Rough figures, taken from calculations and perturbed at random.

For the binding energy (Fermi level at the host's own trapped hole's level, > 0 is attractive) of a defect pair of a Zr atom occupying a Ga lattice site and a Be atom occupying a Ga lattice site in monoclinic Ga2O3, approximate HSE06 hybrid DFT yields -0.33 eV.
For a defect pair of a N atom occupying an O lattice site and a N atom occupying an O lattice site in θ-Al2O3 (C2/m, monoclinic), the approximate r2SCAN meta-GGA binding energy ((N_O–N_O) (q = +2) from N_O (q = +1) + N_O (q = +1), > 0 is attractive) is about 2.33 eV.
For the binding energy ((Mg_Si–V_C) (q = 0) from Mg_Si (q = -2) + V_C (q = +2), > 0 is attractive) of a defect pair of a C vacancy and a Mg atom occupying a Si lattice site in 4H-SiC, approximate r2SCAN meta-GGA yields about 2.91 eV.
The approximate HSE06 hybrid DFT binding energy ((Al_Si–P_Si) (q = 0) from Al_Si (q = -1) + P_Si (q = +1), > 0 is attractive) for a defect pair of a P atom occupying a Si lattice site and an Al atom occupying a Si lattice site in zircon-type HfSiO4 is about 0.37 eV.
For a defect pair of a Si atom occupying a Ge lattice site and a Hf atom occupying a Ge lattice site in quartz-type GeO2, the binding energy (Fermi energy at the conduction band edge, > 0 is attractive) expected from approximate HSE06 hybrid DFT is 0.2 eV.
Modelling a defect pair of a N atom occupying an O lattice site and a F atom occupying an O lattice site in hafnon (HfSiO4) with approximate HSE06 hybrid DFT, one finds that the binding energy ((F_O–N_O) (q = +3) from F_O (q = +1) + N_O (q = +2), > 0 is attractive) is -0.33 eV.
For a defect pair of an O vacancy and an Y atom occupying a Hf lattice site in ordered Hf0.5Zr0.5O2 (Pc, monoclinic, atomically ordered alloy), we find the approximate HSE06 hybrid DFT binding energy (Fermi energy at mid-gap, > 0 is attractive) to be about 0.44 eV.
Approximate HSE06 hybrid DFT | a defect pair of an O vacancy and a Si atom occupying a Zr lattice site in m-ZrO2 | binding energy (Fermi energy at mid-gap, > 0 is attractive) | 1.08 eV
The approximate r2SCAN meta-GGA data give the binding energy ((As_B–C_As) (q = -1) from As_B (q = 0) + C_As (q = -1), > 0 is attractive) for a defect pair of a C atom occupying an As lattice site and an As-on-B antisite in cubic BAs (remark: As_B–C_As can rearrange into a lower defect) as about 1.17 eV.
In approximate HSE06 hybrid DFT, the binding energy (Fermi energy at mid-gap, > 0 is attractive) associated with a defect pair of a Mo atom occupying an In lattice site and a Ga atom occupying an In lattice site in bixbyite In2O3 is 0.16 eV.
What does approximate HSE06 hybrid DFT give for the binding energy ((F_O–F_O) (q = +2) from F_O (q = +1) + F_O (q = +1), > 0 is attractive) of F on O's site next to F on O's site in alpha-Al2O3 (R-3c)? -0.23 eV.
Approximate r2SCAN meta-GGA binding energy ((Te_As–V_As) (q = +2) from Te_As (q = +1) + V_As (q = +1), > 0 is attractive) for a defect pair of an As vacancy and a Te atom occupying an As lattice site in zincblende AlAs (F-43m, cubic) (remark: Te_As–v_As can rearrange into a lower defect): -0.1 eV.
For Be on Si's site next to Mg on Si's site in 4H-SiC (P63mc), approximate r2SCAN meta-GGA gives the binding energy ((Be_Si–Mg_Si) (q = -2) from Be_Si (q = -1) + Mg_Si (q = -1), > 0 is attractive) as 0.03 eV.
Going by approximate r2SCAN meta-GGA, the binding energy ((Ga_Al–H_i) (q = -1) from Ga_Al (q = 0) + H_i (q = -1), > 0 is attractive) for a defect pair of the H interstitial and a Ga atom occupying an Al lattice site in θ-Al2O3 (C2/m, monoclinic) should be 0.24 eV.
Approximate HSE06 hybrid DFT binding energy ((Al_Ga–Hf_Ga) (q = +1) from Al_Ga (q = 0) + Hf_Ga (q = +1), > 0 is attractive) for a defect pair of a Hf atom occupying a Ga lattice site and an Al atom occupying a Ga lattice site in β-Ga2O3: about -0.12 eV.
